Machine-learning estimates, not calculations

estimated r2SCAN+rVV10 predicts that a film of Fe₂B(001) on NdSb(100) has a work of separation per unit area of 2.47 J m⁻².
estimated r2SCAN+rVV10 gives a film of FeSn(202̄1) on Pd₃Te₂(110) a work of separation per unit area of 2.2 J m⁻².
estimated r2SCAN+rVV10 gives a film of PaAs(100) on Hf₂S(0001) a work of separation per unit area of 2.88 J m⁻².
estimated r2SCAN+rVV10 gives a film of MoSe₂(0001) on Li₃As(101̄0) a work of separation per unit area of 0.36 J m⁻².
estimated r2SCAN+rVV10 gives a film of Fe₃O₄(100) on Ni₃Sn₄(001) a work of separation per unit area of 1.57 J m⁻².
estimated r2SCAN+rVV10 gives a film of Hf₅Al₃N(101̄0) on NiSb₂(110) a work of separation per unit area of 2.87 J m⁻².
estimated r2SCAN+rVV10 predicts that I4/mcm Mo5Ge3(100) on P63/m Nb3Se4(10-10) has a work of separation per unit area of 1.67 J m⁻².
estimated r2SCAN+rVV10 gives a film of Ru(0001) on SrTl(110) a work of separation per unit area of 2.55 J m⁻².
estimated r2SCAN+rVV10 gives a film of RbPrSe₂(0001) on Cu₂HgSiS₄(010) a work of separation per unit area of 0.33 J m⁻².
estimated r2SCAN+rVV10 gives a film of AuSn(0001) on NbTe₂(201̄) a work of separation per unit area of 0.9 J m⁻².
estimated r2SCAN+rVV10 predicts that a film of V₂AlC(0001) on FeP₂(001) (remark: this method failed a lab check: work of separation) has a work of separation per unit area of 5.01 J m⁻².
estimated r2SCAN+rVV10 gives a film of LaVO₄(001) on CaWO₄(112) a work of separation per unit area of 1.07 J m⁻².
estimated r2SCAN+rVV10 gives a film of Rh(110) on TaB(001) a work of separation per unit area of 5.77 J m⁻².
estimated r2SCAN+rVV10 predicts that a film of Cu(100) on Ag₂BaGeS₄(100) (remark: this method failed a lab check: work of separation) has a work of separation per unit area of 1.29 J m⁻².
estimated r2SCAN+rVV10 predicts that a film of Pd₃S(110) on DyNiSb(110) (remark: this method failed a lab check: work of separation) has a work of separation per unit area of 2.91 J m⁻².
estimated r2SCAN+rVV10 gives a film of Ti(101̄1) on CaGe₂O₅(010) (remark: this method failed a lab check: work of separation) a work of separation per unit area of 3.21 J m⁻².
estimated r2SCAN+rVV10 gives LiGaO₂(100) (β-NaFeO2 structure) covered by La(001) (remark: this method failed a lab check: a work of adhesion's change between two substrates) an interface separation energy of 2.48 J m⁻².
estimated r2SCAN+rVV10 predicts that P6/mmm YSi2(10-10) on P6222 NbGe2(10-10) has a work of separation per unit area of 2.39 J m⁻².
estimated r2SCAN+rVV10 predicts that a film of Ta₂GaC(0001) on rhombohedral Al₂O₃(0001) (remark: this method failed a lab check: work of separation) has a work of separation per unit area of 1.46 J m⁻².
estimated r2SCAN+rVV10 gives a film of Ti₂C(110) on AlInAs₂(112) [zincblende (110)] (remark: this method failed a lab check: work of separation) a work of separation per unit area of 3.36 J m⁻².
estimated r2SCAN+rVV10 gives Im-3m Na(110) on P63/mmc Ti2AlN(0001) a work of separation per unit area of 1.61 J m⁻².
estimated r2SCAN+rVV10 predicts that a film of AgCl(100) on LiCl(100) has a work of separation per unit area of 0.32 J m⁻².
estimated r2SCAN+rVV10 gives a film of Ta₅Si₃(101) on NiGe(001) a work of separation per unit area of 3.63 J m⁻².
estimated r2SCAN+rVV10 predicts that P42/mcm AgTaF6(001) on P2/c ScTaO4(010) has a work of separation per unit area of 1.01 J m⁻².